These calculated values have been blurred a little, so none is exact

ferroelectric orthorhombic HfO2, Si_Hf–Ti_Hf by approximate HSE06 (remark: the host may rearrange around Si_Hf–Ti_Hf(+2)) -> charge-state transition level (2+/+) referenced to the VBM 0.16 eV
corundum (Al2O3), C_Al–C_O by approximate HSE06 (remark: C_Al–C_O(+5) may not be converged; the host may rearrange around C_Al–C_O(+4); the host may rearrange around C_Al–C_O(+5); a level of C_Al–C_O may be missing) -> charge-state transition level (5+/4+) under the CBM 6.99 eV
β-Ga2O3 (C2/m, No. 12), chlorine–vacancy pair moving on the oxygen sublattice, singly positive by approximate r2SCAN -> migration energy barrier along the [0 1 0] direction 3.76 eV
beta-Si3N4, C_Si–O_i by approximate HSE06 (remark: C_Si–O_i(+2) can rearrange into a lower defect; C_Si–O_i(0) can rearrange into a lower defect; C_Si–O_i can rearrange into a lower defect; the host may rearrange around C_Si–O_i(+2)) -> charge-state transition level (2+/0) referenced to the VBM 0.57 eV
c-Si, Ge_Si–Sb_Si by approximate HSE06 -> binding energy E_b ((Ge_Si–Sb_Si) (q = +1) from Ge_Si (q = 0) + Sb_Si (q = +1), positive if bound) 0.05 eV
zinc-blende ZnSe, Cl_Se–V_Se by approximate HSE06 (remark: the host may rearrange around Cl_Se–v_Se(-1)) -> binding energy E_b ((Cl_Se–V_Se) (q = -1) from Cl_Se (q = +1) + V_Se (q = 0) + 2 e⁻, positive if bound) 1.21 eV
wurtzite AlN, Zn_Al–Zr_Al by approximate HSE06 -> binding energy E_b ((Zn_Al–Zr_Al) (q = 0) from Zn_Al (q = -1) + Zr_Al (q = +1), positive if bound) 0.7 eV
zinc-blende GaAs, Cu_Ga–Te_As by approximate HSE06 -> charge-state transition level (0/-) referenced to the VBM 0.58 eV